However they are worded, all statements below give machine-learned estimates of the named method's results, not calculations or measurements. Some random noise has been added.

Q: What is the surrogate r2SCAN segregation energy per dopant atom for interstitial Al at the interface of TiSb (relaxed from COD 1531830) on Si(001) (remark: an idealized interface)? A: -2.5 eV.
The short answer is that the surrogate r2SCAN dopant segregation energy (best interface site relative to the semiconductor interior, negative if the interface is preferred) for an interface between NiGe and Si(110) containing an interstitial S atom (remark: an idealized interface) is about -1.7 eV.
System: an extra Mn atom between lattice sites at the boundary between Si(110) and a film of YC2 (relaxed from COD 1532420) (remark: an idealized interface); functional: surrogate r2SCAN; minimum segregation energy (interface minus semiconductor interior, at the most favourable site): about -2.0 eV.
With exchange and correlation described by surrogate r2SCAN, the minimum segregation energy (interface minus semiconductor interior, at the most favourable site) for interstitial H at the interface that Si(001) forms with Mo3Ga (remark: an idealized interface) is -1.30 eV.
Our surrogate r2SCAN estimate of the dopant segregation energy (positive if the dopant prefers the semiconductor interior to every interface site) for an interstitial W atom at the buried interface of Rh (fcc)-covered Ge(001) (remark: an idealized interface) is -3.47 eV.
The segregation energy that surrogate r2SCAN assigns to the Zr interstitial at the junction of TaB2 and Si(111) (remark: an idealized interface) is -2.1 eV.
System: a single B atom replacing Si at the Si(001) face beneath a layer of ScNiSi (remark: an idealized interface); functional: surrogate r2SCAN; best-site segregation energy: -0.49 eV.
In this work, the solute segregation energy (energy with the dopant at its preferred interface site less that with it in the semiconductor) for substitutional Zn on the Si site where amorphous SiO1.22N0.52 meets Si(001) (remark: an idealized interface; a learned potential made the glass) at the surrogate r2SCAN level is -0.3 eV.
The entry for a single Pd interstitial at the SiGe(001) face beneath a layer of ZrSi2 (remark: an idealized interface) records the surrogate r2SCAN segregation energy (minimum dopant energy over interface sites minus its energy within the semiconductor) as -1.58 eV.
Question: For Se on a host lattice site at the interface between amorphous Al2Ti2O7 and Si(001) (remark: an idealized interface; a learned potential made the glass), what is the segregation energy (dopant energy at the best interface site minus that inside the semiconductor) in surrogate r2SCAN? Answer: about -1.2 eV.
The dopant segregation energy obtained with surrogate r2SCAN for one Cr atom in an interstitial position at the interface of Ge(001) with an overlayer of Pt (remark: an idealized interface) is -2.2 eV.
Based on surrogate r2SCAN, the interfacial dopant segregation energy for the F interstitial placed at the Hf2Au (relaxed from COD 1510176)-on-Si(110) interface (remark: an idealized interface) is estimated at about -2.0 eV.
Using surrogate r2SCAN, we find that the interface segregation energy for Lu5Si3 on Si(001) with a substitutional B atom at the interface (remark: an idealized interface) is -0.9 eV.
The table lists the surrogate r2SCAN interfacial segregation energy for an interface between Ta5Si3 and SiGe(001) containing a substitutional Sn atom (remark: an idealized interface) as -0.7 eV.
Question: For Cr at an interstitial site at the interface of Si(110) with an overlayer of Nb (remark: an idealized interface), what is the interfacial segregation energy in surrogate r2SCAN? Answer: about -2.7 eV.
